formula  space group  functional  reflectance trough wavelength [nm]
tetragonal La₅Pd₂Bi intermetallic  No. 140  ML-r2SCAN  450
hexagonal niobium copper germanide Nb₅CuGe₃  No. 193  ML-r2SCAN  455
tetragonal Sr₂Au₃CuAl₄ intermetallic  No. 115  ML-r2SCAN  660
LaAu4Al8Ga  I4/mmm  ML-r2SCAN  601
cubic ytterbium palladium hydride YbPdH₃  No. 221  ML-r2SCAN  578
tetragonal ScThPd₄Al₂ intermetallic  No. 134  ML-r2SCAN  443
tetragonal BaPdTi₃ intermetallic  No. 107  ML-r2SCAN  455
tetragonal Sr₂AuTe₃Sn₄  No. 115  ML-r2SCAN  525